Machine-learning estimates, not calculations

4H-carborundum, Cl–Sn complex (Cl(C)–Sn(Si)); estimated DFT-HSE06 (remark: shallow levels aren't counted); transition level above valence band (0/-1): 2.8 eV
corundum (aluminum(III) oxide), Be–Ni complex (Be(Al)–Ni(i)); ML-predicted DFT-HSE06; binding energy (positive if they attract) (Be_Al(-1) + Ni_i(0) → Be_Al–Ni_i(-1)): 0.57 eV
monoclinic HfO2 (P21/c), Al on Hf's site next to interstitial Mn; ML-DFT-HSE06; binding energy (positive if they attract) (Al_Hf(-1) + Mn_i(-1) → Al_Hf–Mn_i(-2)): 0.4 eV
α-quartz silicon(IV) oxide, N–Re complex (N(O)–Re(Si)); surrogate DFT-HSE06; binding energy (positive if they attract) (Fermi level at the conduction band's bottom): -0.53 eV
wurtzite gallium mononitride (P63mc), Y–vacancy complex (Y(Ga)–Va(Ga)); ML-DFT-HSE06 (remark: shallow levels aren't counted); transition level above valence band (0/-1): 1.46 eV
monoclinic ZrO2 (P21/c), Cl on O's site next to interstitial Cu; surrogate DFT-HSE06 (remark: shallow levels aren't counted); transition level above valence band (+2/0): 4.34 eV
TiO2 (P42/mnm), Hf migration by the interstitial mechanism, rutile, charge +2; surrogate DFT-r2SCAN; migration barrier: 1.83 eV
wurtzite AlN (P63mc), Sr on Al's site next to Zr on Al's site; ML-estimated DFT-HSE06 (remark: shallow levels aren't counted); transition level above valence band (+2/+1): 0.37 eV